Output of a DFT surrogate (not simulated directly)

With ML-r2SCAN+rVV10, we obtain for the PdBi₂/single-layer WS₂ junction a work of separation without relaxation of 0.34 J m-2.

Calculations on P4/nmm WO3(001) on Pbam PbZrO3(100), fit 3 with ML-r2SCAN+rVV10 (remark: this method failed a lab check) yield a work of interfacial separation of 0.58 J m-2.